Estimated by a model fitted to DFT

When S on O's site next to a vacancy of Zr in monoclinic ZrO2 [P21/c] is calculated with estimated HSE06, the binding energy (positive if they attract) (S_O(+4) + v_Zr(0) → S_O–v_Zr(+4)) is 7.23 eV. When the first-neighbour pair formed by interstitial C and the Cu_i defect in wurtzite ZnO is calculated with ML-estimated HSE06, the neutral-state association energy is 0.61 eV. When C on the As site next to an extra, interstitial O atom in zinc-blende BAs is calculated with surrogate HSE06, the binding energy with pair and constituents neutral is 0.71 eV. We ran surrogate HSE06 on the nearest-neighbour pair of Ta substituting for Ti and substitutional C on the O site in rutile TiO2 and found that its binding energy (positive if they attract) (between neutral defects) is 0.8 eV. When Mn at an interstitial site adjacent to S substituting for C in 4H-SiC is calculated with estimated HSE06, the fixed-charge binding energy for S_C(+2) + Mn_i(0) → S_C–Mn_i(+2) is -0.1 eV. When the 1NN complex of the Si-on-Ga substitution with substitutional Y on the Ga site in crystalline InGaZnO4, with Ga and Zn ordered in rows is calculated with ML-predicted HSE06, the equilibrium binding energy at mid-gap is 0.18 eV. When Na at an interstitial site and a single Mo atom replacing Ga side by side in beta-Ga2O3 is calculated with estimated HSE06, the association energy for Mo_Ga(+3) + Na_i(+1) → Mo_Ga–Na_i(+4) is -1.04 eV. When Ga occupying one Ge site with Ca occupying one Ge site as its nearest neighbour in rutile GeO2 [P42/mnm] is calculated with ML-HSE06, the binding energy for Ca_Ge(-1) + Ga_Ge(-1) → Ca_Ge–Ga_Ge(-2) is -0.12 eV. We ran ML-estimated HSE06 on Hf on the Be sublattice next to one S atom in place of a host O atom in wurtzite BeO and found that its energy lowering upon pairing, Hf_Be(+2) + S_O(0) → Hf_Be–S_O(+2) is 0.34 eV. When cadmium replacing a gallium atom paired with substitutional hafnium on the gallium sublattice in wurtzite GaN is calculated with ML-HSE06, the binding energy, neutral complex from neutral partners is 3.29 eV. When C at a site normally held by Hf in the first coordination shell of a single Mg atom replacing Hf in hafnon (HfSiO4) is calculated with ML-predicted HSE06, the association energy for C_Hf(0) + Mg_Hf(0) → C_Hf–Mg_Hf(0) is 1.43 eV. We ran ML-estimated HSE06 on a nearest-neighbor pair of Lu on the Hf site and Fe substituting for Hf in Hf0.5Zr0.5O2 in hafnia's polar orthorhombic form, with Hf and Zr in alternate (001) planes and found that its complex binding energy for total charge -4 is -0.37 eV.